Crystal, Space group, Theory, Electron effective mass m* [m_e]
MnCr5S8, No. 216, ML-DFT-r2SCAN, 1.34
Zn3Ni2F14, R-3, ML-r2SCAN+rVV10, 5.9
Ba2Sr4Ca6Mn3BeCl32, No. 2, ML-r2SCAN+U+rVV10, 8.8
SrSc2Si3O10, No. 11, ML-DFT-r2SCAN, 13.9
Li3UI2Cl6, No. 12, ML-r2SCAN+U, 11.6
Se6H10GdN3O11P2, No. 15, ML-r2SCAN+rVV10, 3.6
Ca2Mn3O8, No. 12, ML-r2SCAN+U, 3.0
Cs4GeS4, No. 148, ML-r2SCAN+rVV10, 0.63
Na3Am3Zr3SeO11, No. 2, ML-DFT-r2SCAN, 14.4
RbCs3Mg4F12, Im-3, ML-DFT-r2SCAN, 0.48
O22H18Ag4I4N4Se2, No. 2, ML-r2SCAN+rVV10, 3.0
Cs3TeSe2, No. 189, "ML-r2SCAN+rVV10, without spin-orbit coupling, over all directions", 0.42
Cs2BeSiTe4, No. 121, ML-r2SCAN+rVV10, 0.47
Sr2AlSbO6, R3, ML-r2SCAN+U, 0.40
Ag2PbCo(NO2)6, No. 69, ML-DFT-r2SCAN, 2.77
Rb4CeHfPb2S8, P-1, ML-r2SCAN+rVV10, 28
K(NH3)2Cl, No. 15, ML-r2SCAN+rVV10, 0.49
La2Pr2Te2SN2, No. 173, ML-DFT-r2SCAN, 0.85
PTeS2, No. 1, ML-r2SCAN+rVV10, 0.87
Zn3MnCr8Se16, No. 160, ML-DFT-r2SCAN, 0.48
Mn3Sc2O8, No. 12, ML-r2SCAN+U, 2.9
AgCu2NbSe4, P-42m, ML-r2SCAN+rVV10, 1.12
Ba5Ge2N6, No. 15, ML-DFT-r2SCAN, 0.41
Ba3SrSb2O9, No. 2, ML-DFT-r2SCAN, 0.45